formula & symmetry & theory & maximum atomic magnetic moment μ_max [Bohr magnetons] \\
\hline
Zr6CrAs2 & P-62m & ML-r²SCAN & 2.53 \\